Estimated by a model fitted to DFT

Task: estimate the surrogate HSE06 hybrid DFT result for Ga on Cd's site next to Ni on Cd's site in zinc-blende CdTe [F-43m].
Answer: binding energy (positive if bound) for Ga_Cd^{1+} + Ni_Cd^{0} ⇌ (Ga_Cd–Ni_Cd)^{1+} 0.01 eV

Q: What does surrogate HSE06 hybrid DFT give for a Li-for-Hf substitution next to a N-for-O substitution in orthorhombic HfO2 (hafnium oxide) [Pca21]?
A: The binding energy (positive if bound) for Li_Hf^{3-} + N_O^{1-} ⇌ (Li_Hf–N_O)^{4-} is -0.81 eV.

Task: estimate the surrogate HSE06 hybrid DFT result for the C interstitial next to the C interstitial in alpha-quartz SiO2.
Answer: binding energy (positive if bound) for Fermi energy at the valence band edge -2.5 eV

Q: What does surrogate HSE06 hybrid DFT give for a B-for-Si substitution next to a F-for-O substitution in tetragonal ZrSiO4 [I41/amd]?
A: The binding energy (positive if bound) for Fermi energy at the valence band edge is 0.31 eV.

Task: estimate the estimated HSE06 hybrid DFT result for a B-for-Sc substitution next to the Co interstitial in cubic Sc2O3 [Ia-3].
Answer: binding energy (positive if bound) for B_Sc^{0} + Co_i^{0} ⇌ (B_Sc–Co_i)^{0} 1.39 eV

Task: estimate the estimated HSE06 hybrid DFT result for a B-for-Ga substitution next to the Be interstitial in zinc-blende GaAs [F-43m].
Answer: binding energy (positive if bound) for B_Ga^{0} + Be_i^{0} ⇌ (B_Ga–Be_i)^{0} 0.67 eV

Task: estimate the estimated HSE06 hybrid DFT result for substitutional Mg next to substitutional Te in cubic C [Fd-3m].
Answer: binding energy (positive if bound) for Mg_C^{0} + Te_C^{2+} ⇌ (Mg_C–Te_C)^{2+} 4.25 eV

Task: estimate the ML-estimated HSE06 hybrid DFT result for a Sc-for-Al substitution next to an Y-for-Al substitution in wurtzite AlN [P63mc].
Answer: binding energy (positive if bound) for Fermi energy at the conduction band edge 0.06 eV